Provenance: each value below was estimated by a machine-learned model emulating the named method, and none was calculated or measured. Some random noise has been added.

If you need the neutral binding energy (referenced to the two isolated neutral defects, positive if pairing is favoured) for monolayer MoSe2 with As at a site normally held by Se sitting right next to an adsorbed Cr atom, ML-estimated HSE06 gives 1.1 eV.
System: Fe(110)/Pt-ended delafossite-type PtCoO2(0001) with H at a dose of 8.8e14 cm^-2 between film and substrate (remark: this method has passed no lab check, and failed one on pairs that react); functional: ML-estimated r2SCAN+rVV10; work of separation after relaxation: about 4.1 J/m².
Going by ML-estimated r2SCAN, the dopant segregation energy for the Bi-on-Si substitution at the junction of amorphous Ti0.8Si0.2O2 and SiGe(001) (remark: an idealized interface; a learned potential made the glass) should be -0.5 eV.
The table lists the ML-estimated HSE06 pair binding energy (energy of the isolated neutral defects minus that of the neutral pair) for interstitial vanadium and C occupying one O site on neighbouring sites in anatase TiO2 as 4.6 eV.
Method: ML-estimated HSE06; property: pairwise binding energy; structure: interstitial Zn as a nearest neighbour of an extra Al atom between lattice sites in cubic BN (remark: all defects neutral); value: about 0.89 eV.
According to ML-estimated HSE06, the binding energy (cost of moving the two defects far apart, all species neutral) for a single Hf atom replacing B directly beside substitutional Y on the B site in BN (P63/mmc) equals 1.6 eV.
The association energy (energy released on pairing, with all species neutral) for a pair of adjacent defects in Ga2O3 comprising interstitial W and a single Si atom replacing O, according to ML-estimated HSE06, is 2.8 eV.
The interfacial work of separation (both surfaces relaxed, impurity retained by the one that binds it more strongly) for a layer of Sb(0001) on a substrate of La2O3(0001) (A-type sesquioxide structure) with H at an areal density of 6.7 nm^-2 sandwiched between them (remark: this method failed a lab check: a work of adhesion's change between two substrates), according to ML-estimated r2SCAN+rVV10, is 0.3 J/m².
The table lists the ML-estimated r2SCAN+rVV10 relaxed work of separation (impurity left on the energetically preferred surface) for a film of Ta(110) on ZrO2-ended BaZrO3(001) (cubic perovskite structure) with F at a coverage of 0.44 ML at the interface (remark: this method failed a lab check: a work of adhesion's change between two substrates) as 1.5 J/m².
What does ML-estimated r2SCAN+rVV10 give for the interfacial work of separation of Zr(0001) in contact with Sc2O3(110) (bixbyite structure) across an interface containing an amount of Si equivalent to 3/4 ML (remark: this method failed a lab check: a work of adhesion's change between two substrates)? 1.6 J/m2.
